Machine-learning estimates, not calculations

When tetragonal NbAs(101)/zinc-blende AlSb(110) is calculated with ML-predicted r2SCAN+rVV10 (remark: this method failed a lab check: work of separation), the work of separation is 1.69 J/m².
We ran ML-predicted r2SCAN+rVV10 on hexagonal Ta3AlC2(0001)/trigonal Ge2As2Te5(0001) (remark: this method failed a lab check: work of separation) and found that its work of separation is 1.99 J/m².
We ran ML-predicted r2SCAN+rVV10 on tetragonal Nb3B2(100)/δ-Ni2Si(101) and found that its work of separation is 4.58 J/m².
We ran ML-predicted r2SCAN+rVV10 on hexagonal Ti2GaC(10-10)/cubic KCl(110) (remark: this method failed a lab check: work of separation) and found that its work of separation is 0.45 J/m².
We ran ML-predicted r2SCAN+rVV10 on hexagonal WN(10-12)/hexagonal NiSb(10-11) and found that its work of separation is 3.42 J/m².
We ran ML-predicted r2SCAN+rVV10 on fcc Pd(100)/CsCl-type TbZn(110) and found that its work of separation is 4.19 J/m².
When tetragonal Nb5Se4(110)/monoclinic Pt5Se4(001) is calculated with ML-predicted r2SCAN+rVV10, the work of separation is 1.08 J/m².
When hexagonal Ti(0001)/trigonal TiS2(0001) is calculated with ML-predicted r2SCAN+rVV10 (remark: this method failed a lab check: work of separation), the work of separation is 3.34 J/m².
When hexagonal Hf5Si3(0001)/tetragonal TiAl(110) is calculated with ML-predicted r2SCAN+rVV10, the work of separation is 3.22 J/m².
When tetragonal Sn(100)/orthorhombic IrGe(001) is calculated with ML-predicted r2SCAN+rVV10, the work of separation is 1.78 J/m².
We ran ML-predicted r2SCAN+rVV10 on Fm-3m Yb(110) on I41/amd TiO2(101) (remark: this method failed a lab check: work of separation) and found that its work of separation is 1.98 J/m².
When A15 Cr3Si(100)/trigonal PtS2(0001) is calculated with ML-predicted r2SCAN+rVV10 (remark: this method failed a lab check: work of separation), the work of separation is 2.37 J/m².